Formula & Symmetry & Method & Remark & Highest optical phonon frequency at Γ [cm^-1] \\
\hline
orthorhombic LaAs$_3$O$_9$ & Cmcm & ML-r²SCAN & without LO-TO splitting & 901 \\